Learned estimates of DFT results for real and hypothetical materials (not first-principles results):

ML-DFT-r2SCAN gives MnPd$_{2}$Au$_{2}$ (C2/m, #12) an ε$_{2}$ at 0.5 eV excluding the intraband (Drude) term of 45.3. ML-DFT-r2SCAN predicts that As2Bi2La4NdO6Ru4 (I4/mmm, no. 139) has an electronic density of states at the Fermi level N(E$_{F}$) of 0.250 per eV per atom. ML-DFT-HSE06 gives V$_{5}$Bi$_{3}$Sb$_{2}$O$_{20}$ (R3, #146) an optical refractive index of 2.16. ML-r2SCAN+rVV10 shifted to the HSE06 gap gives ZnGeSb2 (I-42d) an index of refraction at 589 nm of 4.33.